README: all listed values are machine-learned estimates of what the stated method would give and should not be cited as calculations or measurements. Some random noise has been added.

For molybdenum(110) on yttrium oxide (110) (bixbyite type) with H impurities at 1.3e15 cm⁻² between them (remark: this method failed a lab check: a work of adhesion's change between two substrates), we find the estimated r2SCAN+rVV10 relaxed interfacial work of separation to be 1.1 J/m^2.
Result for one Au atom in an interstitial position at the plane of contact between ruthenium and germanium(111) (remark: an idealized interface), estimated r²SCAN level, segregation energy: -2.8 eV.
The predicted Eb for neutral defects (isolated defects minus complex) for a nickel–nitrogen defect pair (Ni_{i}–N_{O}) in baddeleyite (ZrO2), using estimated HSE, is about 3.5 eV.
With the estimated r2SCAN+rVV10 functional, the relaxed work of separation (impurity left on the energetically preferred surface) for the molybdenum(110)/dimolybdenum nitride (001) (anti-anatase type) interface after the addition of 5.5e14 atoms/cm² of P (remark: this method has passed no lab check, and failed one on pairs that react) works out to 3.0 J/m^2.
We consider an interface between TiCu2Al and silicon(111) containing B at an interstitial site (remark: an idealized interface), for which the estimated r²SCAN dopant segregation energy (positive if the dopant prefers the semiconductor interior to every interface site) is -3.61 eV.
With the estimated HSE functional, the E_bind for neutral pair from neutral constituents (isolated defects minus complex) for a Sb–Li defect pair (Sb_Ge–Li_Ge) in zinc blende SiGe (an ordered alloy) works out to 1.3 eV.
With the estimated HSE functional, the association energy (neutral defects, positive means attraction) for the Li_Cu–H_i complex in cuprite Cu2O works out to about 1.4 eV.
Estimated HSE | the complex formed by a Ru dopant on an Al site and a Ti dopant on an Al site in θ-aluminum oxide | E_bind for neutral defects (positive = bound) | 0.64 eV
The estimated r²SCAN segregation energy (energy change on moving the dopant from inside the semiconductor to its most stable interface site) for the Cu_i defect at the interface between YPb3 (relaxed from COD 1522335) and germanium(001) (remark: an idealized interface) is -1.95 eV.
Going by estimated r²SCAN, the work of separation after relaxation for niobium(110) bonded to PtCoO2(01-12) (delafossite type) with S at 6.5 atoms per nm² in between (remark: not checked against measurements) should be about 0.69 J/m^2.
[estimated r²SCAN] The relaxed adhesion energy (work per area to split the interface, minimized over which surface keeps the impurity) for rhodium(111) on Ti-ended titanium silicon carbide (0001) (312 MAX type) with 1/4 ML of N trapped beneath the film (remark: not checked against measurements) is 4.21 J/m^2.
For the dopant segregation energy (best interface site relative to the semiconductor interior, negative if the interface is preferred) for a single Ni interstitial at the interface that silicon(111) forms with lithium (remark: an idealized interface), the estimated r²SCAN value is about -0.9 eV.
In estimated HSE, the binding energy (positive if they attract) (between neutral defects) associated with La on Ge's site next to interstitial Zn in zinc-blende SiGe (F-43m, an ordered alloy) is 2.9 eV.
Estimated r²SCAN puts the interfacial work of separation (both surfaces relaxed, impurity retained by the one that binds it more strongly) for an overlayer of magnesium(0001) on hafnium oxide (-111) (baddeleyite structure) with 1.3e15 atoms/cm² of B at the buried interface (remark: not checked against measurements) at 0.7 J/m^2.
The estimated r²SCAN data give the relaxed separation work for Ta-ended ditantalum boride (001) (CuAl2 type) coated with yttrium(0001), with 3.7 atoms/nm² of S at the boundary (remark: not checked against measurements) as 2.1 J/m^2.
Property: separation energy per unit area (after relaxation, impurity kept on the side that minimizes the energy); system: an overlayer of iron(110) on sodium chloride (110) (rock salt type) with a sheet density of 3.0e14 Cl atoms per cm² at the buried interface (remark: this method failed a lab check: a work of adhesion's change between two substrates); estimated r2SCAN+rVV10 value: 0.4 J/m^2.
Note on a pair made of In replacing La and Te replacing O in A-La2O3: binding energy (positive if they attract) (between neutral defects) with estimated HSE is 1.5 eV.
Entry for the tin(100)/molybdenum dioxide (-101) (tugarinovite type) boundary decorated with H at a dose of 5.5e14 cm^-2 (remark: this method has passed no lab check, and failed one on pairs that react): estimated r2SCAN+rVV10 work of separation (relaxed, with the impurity staying on whichever surface gives the lower energy) = 0.5 J/m^2.
